Machine-learning estimates, not calculations

- cubic LaPd₃(111) on rhombohedral Ti₈C₅(011̄5): surrogate r²SCAN+rVV10 work of separation 3.18 J/m²
- I4/mmm In(101) on R-3m RbSmO2(10-11): surrogate r²SCAN+rVV10 (remark: this method failed a lab check: work of separation) work of separation 0.44 J/m²
- hexagonal TaGe₂(0001) on tetragonal Ta₂Se(001): surrogate r²SCAN+rVV10 work of separation 0.89 J/m²
- tetragonal Ni₂B(101) on cubic Pb(100): surrogate r²SCAN+rVV10 work of separation 2.3 J/m²
- tetragonal CoGa₃(100) on trigonal CaMg₂Sb₂(101̄1): surrogate r²SCAN+rVV10 (remark: this method failed a lab check: work of separation) work of separation 1.03 J/m²
- cubic LuS(100) on orthorhombic Ca₃SiO(100): surrogate r²SCAN+rVV10 (remark: this method failed a lab check: work of separation) work of separation 0.65 J/m²
- Pm-3m ThTe(110) on P213 CoSi(110): surrogate r²SCAN+rVV10 work of separation 2.37 J/m²
- orthorhombic Ga(001) on orthorhombic Ir₃Si₄(100): surrogate r²SCAN+rVV10 work of separation 2.16 J/m²
- P63mc AlN(10-10) on P-31m Li2ZrF6(10-10): surrogate r²SCAN+rVV10 work of separation 1.43 J/m²
- cubic InTe(100) on orthorhombic NiSi(001): surrogate r²SCAN+rVV10 work of separation 1.3 J/m²
- trigonal Mg₃Nb₆O₁₁(112̄0) on rhombohedral InF₃(101̄4): surrogate r²SCAN+rVV10 work of separation 2.44 J/m²
- cubic Co₂FeAl(111) on monoclinic BaBiO₃(001): surrogate r²SCAN+rVV10 (remark: this method failed a lab check: work of separation) work of separation 2.17 J/m²